crystal & symmetry & system & functional & remark & result \\
\hline
C$_7$H$_{15}$IN$_2$O$_4$ & P1 & - & ML-r2SCAN+rVV10 & - & estimated band gap 4.54 eV \\
NaCl(100) [Fm$\bar{3}$m]/CuBS$_2$(103) [I$\bar{4}$2d] stack & - & - & ML-r2SCAN+rVV10 with HSE06 band edges & - & valence offset (film less substrate) -2.36 eV \\
CaMnSiS4 & I222 & (010) surface & ML-r2SCAN+rVV10 & - & ionization energy 6.08 eV \\
Al$_2$GaScLa$_4$O$_{12}$ & R$\bar{3}$ & - & ML-DFT-r2SCAN & - & estimated band gap 4.70 eV \\
SnPt$_3$Tl$_2$S$_6$ & P$\bar{3}$m1 & tin-on-thallium antisite (SnTl) & ML-r2SCAN with HSE06 band edges & further charges may be stable & transition level above valence band (+1/0) 1.33 eV \\
RuSrBa$_2$O$_6$ & I4/m & - & ML-DFT-HSE06 & - & estimated band gap 0.99 eV \\
Au$_3$CuO$_8$ & R$\bar{3}$m & - & ML-r2SCAN+U+rVV10 & - & plasma frequency 1.37 eV \\
Al$_2$TiO$_5$(010) [Cmcm] with a CuS$_2$(110) [Pa$\bar{3}$] overlayer & - & - & ML-r2SCAN+rVV10 with HSE06 band edges & this method failed a lab check & electron barrier 1.18 eV \\
Sb3Se2S & P-3m1 & - & ML-HSE06+D3 & - & estimated band gap 0.00 eV \\
Td-MoTe$_2$–MoSSe monolayer (S side down) interface & - & - & ML-r2SCAN+rVV10 with HSE06 band edges & this method failed a lab check & electron barrier 0.42 eV \\
amorphous BeCaO$_2$/GaN interface & - & - & ML-r2SCAN with hybrid band edges & a learned potential made the glass; this method failed a lab check & electron barrier 1.74 eV \\
CsThSe2F & P21/m & - & ML-r2SCAN+rVV10 & - & hole mass 2.63 m_e \\
AlPdSi & Pnma & Al and Pd on each other's sites, charge: 0 & ML-DFT-r2SCAN & - & energy to exchange two nearby atoms 1.32 eV \\
MgAu on top of ZnO(000$\bar{1}$) & - & - & ML-r2SCAN with HSE06 band edges & this method failed a lab check & electron barrier 0.12 eV \\
amorphous Ni70Mg18Al12 oxynitride with 49% N & - & - & ML-r2SCAN with HSE06's shift & a learned potential made the glass; this method failed a lab check & estimated Tauc gap 2.93 eV \\
Sr2Zn7InNi2Ir & Pm-3m & - & ML-DFT-r2SCAN & - & estimated band gap 0.00 eV \\
Pt(111) on ScN(001) (rock salt structure) & - & - & ML-r2SCAN+rVV10 with HSE06 band edges & - & electron barrier 0.15 eV \\
monolayer Bi2Te3 on Ag(111) & - & - & ML-r2SCAN+rVV10 with HSE06 band edges & this method failed a lab check & electron barrier -0.83 eV \\
amorphous niobium germanium tungsten strontium oxide (Ge/(Nb+Ge+W+Sr) = 0.25, W/(Nb+Ge+W+Sr) = 0.24, Sr/(Nb+Ge+W+Sr) = 0.07) & - & - & ML-r2SCAN with HSE06's shift & a learned potential made the glass; this method failed a lab check & estimated Tauc gap 4.23 eV \\
Sr$_3$P$_{14}$ & P2$_1$/c & tellurium at the phosphorus position (TeP) & ML-r2SCAN with HSE06 band edges & further charges may be stable & transition level above valence band (0/-1) 1.87 eV \\
CuS on top of AlGaSb$_2$(001) & - & - & ML-DFT-r2SCAN & - & interface energy -0.18 J/m² \\
Sr$_{15}$B$_4$N$_{14}$ & P4 & - & ML-DFT-r2SCAN & - & bulk modulus 58 GPa \\
RhCr$_2$As & P6$_3$/mmc & - & ML-DFT-PBEsol & - & estimated band gap 0.00 eV \\
LaScO3/YInO3 on LaInO3(001) & - & - & an ML model of a dielectric-dependent hybrid + SOC & this method failed a lab check & hole barrier from the first layer into the second -0.13 eV \\